Machine-learning estimates, not calculations

ML-r2SCAN+rVV10 run on R-3m Ti5Al2C3(0001) on Fm-3m MgSe(100) (remark: this method failed a lab check: work of separation) finished: work of separation (WoS) = 2.1 J m-2
ML-r2SCAN+rVV10 run on AgLaOS(001) grown on LaAsTe(001) finished: work of separation (WoS) = 1.6 J m-2